Output of a DFT surrogate (not first-principles results).

Be₂GeON₂ (P4̄m2) was studied in ML-r2SCAN, where its α_V/3 at 300 K equals 4.1 ppm/K.
Within ML-r2SCAN, Ge₈C₃OBr₄ (R3̄m) is found to have a plasma frequency of 1.41 eV.